Note: every value here is a machine-learned estimate of the named method's result; none was calculated or measured. Some random noise has been added.

When the nearest-neighbour configuration of substitutional B on the In site and a single As vacancy in InGaAs2 (remark: all defects neutral) is treated with surrogate HSE06, the pairwise binding energy is about -0.1 eV.
Property: neutral binding energy (referenced to the two isolated neutral defects, positive if pairing is favoured); system: substitutional Si on the O site with Cl occupying one O site as its nearest neighbour in Ga2O3; surrogate HSE06 value: -0.08 eV.
Note that the surrogate r2SCAN film-substrate work of separation (including relaxation, with the impurity remaining on the surface where it is more stable) for Ag(111) bonded to rutile-type TiO2(110) with Ti at 1/3 monolayer coverage in between (remark: not checked against measurements) is 1.2 J/m2.
Based on surrogate r2SCAN+rVV10, the work of adhesion (energy per area to part the interface into relaxed surfaces, leaving the impurity where the energy is lower) for the interface between Bi(0001) and Fe2P-type Pd2Si(0001) containing a sheet density of 9.7e14 N atoms per cm² (remark: this method has passed no lab check, and failed one on pairs that react) is estimated at about 0.45 J/m².
